| compound | space group | method | ionic permittivity |
|---|---|---|---|
| bismuth magnesium sulfide (Bi$_2$MgS$_4$) | C2/m | ML-r²SCAN and r²SCAN+rVV10 | 23.6 |
| ZnMgS2 | Pmc21 | ML-r²SCAN | 2.95 |
| gallium aluminum indium oxide (Ga$_2$AlInO$_6$) | R3 | ML-r²SCAN+U and HSE06 | 8.8 |
| MgB$_2$O$_3$F$_2$ | P2$_1$ | ML-r²SCAN | 2.62 |
| cobalt scandium gallium oxide (Co$_2$ScGaO$_4$) | P$\bar{3}$m1 | ML-r²SCAN | 8.6 |
| Zn$_2$SiF$_8$ | C2/m | ML-r²SCAN and HSE06 | 4.49 |
| SrNa6F8 | R-3 | ML-r²SCAN | 4.23 |
| SrAl$_2$Ge$_2$O$_8$ | C2/c | ML-r²SCAN | 5.6 |
| Cs$_2$Zr$_2$Ag$_4$Se$_7$S | Pm | ML-r²SCAN | 5.9 |
| antifluorite sodium oxide | - | ML-r²SCAN | 3.88 |
| calcium silicon nitride | Cmce | ML-r²SCAN | 11.5 |
| Ca$_6$MnS$_2$O$_5$ | Fm$\bar{3}$m | ML-r²SCAN | 12.2 |